# Properties predicted by machine learning for real and hypothetical materials (not first-principles results)

hexagonal PdK2F6 in P63mc, for T = 300 K | ML-r²SCAN | isotopically pure lattice thermal conductivity: 0.79 W/(m K)
Pnma CaTiO3(010) on I41/a SrWO4(001) | ML-r2SCAN+rVV10 with HSE06 band edges | valence offset (film less substrate): 1.52 eV